Output of a DFT surrogate for known or invented materials (not first-principles results).

Compound; Symmetry; Method; Minimum unscreened ħω_p over polarizations [eV]
trigonal intermetallic Li2Mg3Ni; P-3m1; ML-r2SCAN meta-GGA; 5.59
rhombohedral As2PdSn; R3m; ML-r2SCAN+rVV10; 5.11
trigonal Ti5Sb2C3; P-3m1; ML-r2SCAN meta-GGA; 2.76
monoclinic intermetallic LaMg3Ni; P2_1/m; ML-r2SCAN meta-GGA; 2.69
rhombohedral strontium nickel carbide SrNi2C; R-3m; ML-r2SCAN meta-GGA; 1.26
tetragonal intermetallic CaCuAl; P4/nmm; ML-r2SCAN+rVV10; 3.30
orthorhombic Mg3N4P4; Immm; ML-r2SCAN meta-GGA; 0.49
Sr3Cu2Ga4; C2/m; ML-r2SCAN meta-GGA; 2.19
orthorhombic intermetallic Ca3Rh4Al4; Immm; ML-r2SCAN meta-GGA; 2.93
rhombohedral barium calcium copper phosphide Ba4Ca2Cu15P3; R-3m; ML-r2SCAN meta-GGA; 1.80
CrCo5As; P4/mmm; ML-r2SCAN meta-GGA; 2.88
tetragonal intermetallic Ta4Al5; I4/mmm; ML-r2SCAN meta-GGA; 3.61